Learned estimates of DFT results.

With ML-HSE06 on a learned potential's paths, we obtain for interstitial S diffusion in CrAlSc<sub>2</sub>S<sub>6</sub> (R3, rhombohedral) (path: the easiest) a migration barrier of 0.6 eV.
With ML-r2SCAN on a learned potential's paths, we obtain for N migration by the vacancy mechanism in MnCr2N3 (P-6m2) (path: the easiest) a migration barrier of 2.0 eV.
Calculations on Si migration by the interstitial mechanism in PrAu2Si2 (I4/mmm) (path: the easiest) with ML-r2SCAN on a learned potential's paths yield a migration barrier of 0.4 eV.
With ML-HSE06 on a learned potential's paths, we obtain for O migration by the vacancy mechanism in Hf2Zn7Hg2Ge2O17 (Pbcm) (charge: -2, path: the easiest) a migration barrier of 0.9 eV.
With ML-HSE06 on a learned potential's paths, we obtain for Ag migration by the interstitial mechanism in Ti2ZnAg4HgSe8 (Pmn21) (charge: 1, path: the easiest) a migration barrier of 0.1 eV.
With ML-r2SCAN+rVV10 on a learned potential's paths, we obtain for Mg migration by the vacancy mechanism in MgCuSe2 (P-4m2) (charge: 2, path: the easiest) a migration barrier of 0.6 eV.
Calculations on diffusion of interstitial S in SnCuYS3 (P21/m, no. 11) (path: the easiest) with ML-HSE06 on a learned potential's paths yield a migration barrier of 0.8 eV.
Calculations on Sc migration by the interstitial mechanism in Sc3AsTe3 (P63/m) (path: the easiest) with ML-r2SCAN on a learned potential's paths yield a migration barrier of 1.7 eV.
Calculations on migration of the Ni vacancy in MnNi<sub>2</sub>O<sub>4</sub> (I4<sub>1</sub>/acd, tetragonal) (ion charge: 2, path: the easiest) with ML-r2SCAN+U on a learned potential's paths yield a migration barrier of 0.9 eV.
Calculations on interstitial Zn diffusion in Zn<sub>3</sub>Sc<sub>3</sub>C (Fd-3m, cubic) (path: the easiest) with ML-r2SCAN on a learned potential's paths yield a migration barrier of 0.4 eV.
Calculations on migration of the Zn vacancy in InZn (P6/mmm, hexagonal) (path: the easiest) with ML-r2SCAN on a learned potential's paths yield a migration barrier of 0.4 eV.
With ML-r2SCAN on a learned potential's paths, we obtain for interstitial Mg diffusion in Mg<sub>4</sub>P<sub>2</sub>O<sub>9</sub> (P-3c1, trigonal) (ion charge: 2, path: the easiest) a migration barrier of 1.7 eV.